Estimated by a model fitted to DFT

ML-predicted r²SCAN+rVV10 run on Co2Si(001) [Pnma] deposited on Bi(01-12) [R-3m] finished: work of separation = 1.91 J m⁻²
ML-predicted r²SCAN+rVV10 run on TiSe2(0001) [P-3m1] deposited on Pd13Te3(111) [Fd-3m] finished: work of separation = 1.32 J m⁻²
ML-predicted r²SCAN+rVV10 run on F-43m GaSb(100) on Imma Zn2SnO4(001) [spinel (100)] finished: work of separation = 1.48 J m⁻²
ML-predicted r²SCAN+rVV10 run on CoGa3(001) [P42/mnm] deposited on TiAlN2(001) [P4/mmm] [rock salt (100)] finished: work of separation = 2.43 J m⁻²
ML-predicted r²SCAN+rVV10 run on CuAu(101)/YSi(010) stack (remark: this method has passed no lab check, and failed one on pairs that react) finished: work of separation = 2.31 J m⁻²
ML-predicted r²SCAN+rVV10 run on Pm-3m FeRh(100) on R-3m KDyS2(10-14) (remark: this method failed a lab check: work of separation) finished: work of separation = 1.82 J m⁻²
ML-predicted r²SCAN+rVV10 run on P-42m AgIn5Se8(001) on Amm2 BaTiO3(010) finished: work of separation = 0.4 J m⁻²
ML-predicted r²SCAN+rVV10 run on Ta(110)/N-ended Ti3AlN(001) stack (remark: this method has passed no lab check, and failed one on pairs that react) finished: work of separation = 3.81 J m⁻²